crystal	symmetry	case	functional	remark	result
potassium zinc orthophosphate	P2₁/c	O self-interstitial (Oᵢ)	ML-r2SCAN with HSE06 band edges	further charges may be stable	transition level above valence band (0/-1) 3.10 eV
La₃CuSiSe₇	P6₃	Mg atom occupying a La lattice site (Mg_{La}), Δμ at the growth limit of lowest defect ΔH_f	ML-r2SCAN+rVV10 with HSE06 band edges	further charges may be stable	formation energy with Fermi level in mid gap 0.73 eV